# A fitted model's guesses for known or invented materials

Crystal	Method	Remark	Effective work function (EWF) [eV]
Ru3Hf on amorphous HfO2	ML-r²SCAN	a learned potential made the glass; this method failed a lab check	4.08
SiO2 with a crystalline Hf3TiC4 overlayer	ML-r²SCAN	a learned potential made the glass; this method failed a lab check	4.47
Al2O3 with a ReRu overlayer	ML-r²SCAN	a learned potential made the glass; this method failed a lab check	4.41
Al2O3 with a MoSi overlayer	ML-r²SCAN	a learned potential made the glass; this method failed a lab check	4.20
Mo3Lu on amorphous Al2O3	ML-r²SCAN	a learned potential made the glass; this method failed a lab check	3.57
Al2O3 with a crystalline VMo overlayer, with 2 interfacial O atoms per nm²	ML-r²SCAN	a learned potential made the glass; this method failed a lab check	4.10
HfO2 with a RuPt overlayer	ML-r²SCAN	a learned potential made the glass; this method failed a lab check	4.81
crystalline TaScC2 on amorphous Al2O3 with 2 O/nm² between them	ML-r²SCAN	a learned potential made the glass; this method failed a lab check	3.77